Machine-learning estimates for possibly hypothetical materials (not simulated directly).

With ML-r²SCAN+rVV10, we obtain for K(110) on InTaO4(010) (wolframite structure) (remark: this method failed a lab check) an ideal work of separation (W_sep) of 1.0 J m⁻². Calculations on the FeB-type ZrSi(111)/CuZn(110) interface with ML-r²SCAN+rVV10 (remark: this method failed a lab check) yield an ideal work of separation (W_sep) of 2.6 J m⁻². With ML-r²SCAN+rVV10, we obtain for Sr(001) on NaCl(110) (rock salt structure) (remark: this method failed a lab check) an ideal work of separation (W_sep) of 0.4 J m⁻². Calculations on the FeSi-type RhSi(001)/Co(0001) interface with ML-r²SCAN+rVV10 (remark: this method failed a lab check) yield an ideal work of separation (W_sep) of 3.6 J m⁻². Calculations on Hf(0001) on SrMoO4(112) (scheelite structure) with ML-r²SCAN+rVV10 (remark: this method failed a lab check) yield an ideal work of separation (W_sep) of 2.5 J m⁻². Calculations on CuPd(110) on LaGaO3(120) (orthorhombic perovskite structure) with ML-r²SCAN+rVV10 (remark: this method failed a lab check) yield an ideal work of separation (W_sep) of 1.4 J m⁻². With ML-r²SCAN+rVV10, we obtain for Pd(111) on Li3PO4(010) (lithiophosphate structure) (remark: this method failed a lab check) an ideal work of separation (W_sep) of 0.7 J m⁻². Calculations on the lithium metasilicate-type Li2SiO3(100)/Cr(110) interface with ML-r²SCAN+rVV10 (remark: this method failed a lab check) yield an ideal work of separation (W_sep) of 0.7 J m⁻². Calculations on Pb(001) on CaZrO3(001) (orthorhombic perovskite structure) with ML-r²SCAN+rVV10 (remark: this method failed a lab check) yield an ideal work of separation (W_sep) of 0.5 J m⁻². Calculations on the Si-terminated A15-type Mo3Si(110)/Rh(111) interface with ML-r²SCAN+rVV10 (remark: this method failed a lab check) yield an ideal work of separation (W_sep) of 4.6 J m⁻². With ML-r²SCAN+rVV10, we obtain for W(110) on ZrO2(101) (tetragonal zirconia structure) (remark: this method failed a lab check) an ideal work of separation (W_sep) of 1.9 J m⁻². Calculations on Ru(0001) on Al-ended AlB2(10−14) (aluminium diboride structure) with ML-r²SCAN+rVV10 (remark: this method failed a lab check) yield an ideal work of separation (W_sep) of 3.9 J m⁻². With ML-r²SCAN+rVV10, we obtain for the W5Si3-type Mo5Si3(101)/CuAu(101) interface (remark: this method failed a lab check) an ideal work of separation (W_sep) of 3.1 J m⁻². Calculations on Cu3Au(111) on PdCoO2(01−12) (delafossite structure) with ML-r²SCAN+rVV10 (remark: this method failed a lab check) yield an ideal work of separation (W_sep) of 1.9 J m⁻². With ML-r²SCAN+rVV10, we obtain for the TiSi2(010) (C54 type)/Ba(110) interface (remark: this method failed a lab check) an ideal work of separation (W_sep) of 1.7 J m⁻². With ML-r²SCAN+rVV10, we obtain for Na(110) on Li2O(111) (antifluorite structure) (remark: this method failed a lab check) an ideal work of separation (W_sep) of 0.2 J m⁻². With ML-r²SCAN+rVV10, we obtain for the Hf-terminated orthorhombic perovskite-type SrHfO3(010)/Au(001) interface (remark: this method failed a lab check) an ideal work of separation (W_sep) of 1.1 J m⁻². Calculations on Ag(001) on TiO2-ended SrTiO3(001) (cubic perovskite structure) with ML-r²SCAN+rVV10 (remark: this method failed a lab check) yield an ideal work of separation (W_sep) of 0.9 J m⁻². With ML-r²SCAN+rVV10, we obtain for the lithium niobate-type LiTaO3(11−20)/Pd(001) interface (remark: this method failed a lab check) an ideal work of separation (W_sep) of 1.3 J m⁻². With ML-r²SCAN+rVV10, we obtain for the zircon-type ZrSiO4(100)/Na(110) interface (remark: this method failed a lab check) an ideal work of separation (W_sep) of 0.7 J m⁻². With ML-r²SCAN+rVV10, we obtain for Pd(111) on ReB2(10−10) (rhenium diboride structure) (remark: this method failed a lab check) an ideal work of separation (W_sep) of 4.7 J m⁻². With ML-r²SCAN+rVV10, we obtain for the α-MoB-type MoB(110)/CoAl(110) interface (remark: this method failed a lab check) an ideal work of separation (W_sep) of 3.8 J m⁻². With ML-r²SCAN+rVV10, we obtain for Cu(111) on Hf-ended HfB2(0001) (aluminium diboride structure) (remark: this method failed a lab check) an ideal work of separation (W_sep) of 4.3 J m⁻². With ML-r²SCAN+rVV10, we obtain for Na(110) on ZrC(001) (rock salt structure) (remark: this method failed a lab check) an ideal work of separation (W_sep) of 0.9 J m⁻².